Throughout this document, values are a machine-learned model's estimates of what the named functional would produce, not calculations or measurements. Some random noise has been added.

In the estimated HSE06 description of the 1NN complex of a single S atom replacing Si with C at an interstitial site in SiGe, ordered as zinc blende (the real alloy is random), the binding energy (neutral pair relative to its separate neutral parts, positive if bound) is about 1.8 eV.
Turning to an interface holding an amount of F equivalent to 1/4 ML between In(101) and Hf-ended orthorhombic perovskite-type SrHfO3(101) (remark: this method failed a lab check: a work of adhesion's change between two substrates), the estimated r2SCAN+rVV10 impurity-modified work of separation amounts to 1.1 J/m2.
Q: What is the estimated HSE06 pair dissociation energy (energy needed to split the neutral pair into isolated neutral defects) for a single B atom replacing Ge and an extra S atom between lattice sites in adjacent positions in the SiGe lattice? A: 1.4 eV.
The estimated HSE06 number for the pair binding strength (energy by which the neutral pair lies below its separate neutral constituents) of GaP with As on the Ga sublattice sitting right next to a single Al interstitial is 1.4 eV.
In the case of Sr(111) on TaN-ended Ta2N(-12-11) (ε-Fe2N structure) with F at an areal density of 9.8 nm^-2 where the two meet (remark: this method has passed no lab check, and failed one on pairs that react), the film-substrate work of separation (including relaxation, with the impurity remaining on the surface where it is more stable) from estimated r2SCAN+rVV10 is about 1.4 J/m2.
The estimated r2SCAN+rVV10 value of the work of separation for Au(001) deposited over Si impurities at 1.2e15 cm⁻² on LiTaO3(10-10) (lithium niobate structure) (remark: this method failed a lab check: a work of adhesion's change between two substrates) is 1.1 J/m².
For substitutional B sitting between the FeB4 (relaxed from COD 1512396) film and the Si(110) surface (remark: an idealized interface), the best-site segregation energy at the estimated r2SCAN level of theory is about -0.87 eV.
The estimated HSE06 result for the pair binding energy (neutral charge states, negative if unbound) of zinc-blende ZnSe with Sr occupying one Zn site sitting right next to the Nb interstitial is about 0.81 eV.
Estimated r2SCAN segregation energy (dopant energy at the best interface site minus that inside the semiconductor) for one Nb atom in an interstitial position in the interfacial region of Cu (fcc)/Si(111) (remark: an idealized interface): -1.24 eV.
